Machine-learning estimates, not calculations

ferroelectric orthorhombic HfO2, calcium-fluorine pair (Ca_Hf–F_O) / ML-predicted HSE / pairing energy for Ca_Hf′′ + F_O^{•} -> (Ca_Hf–F_O)′ (> 0 is attractive) 0.85 eV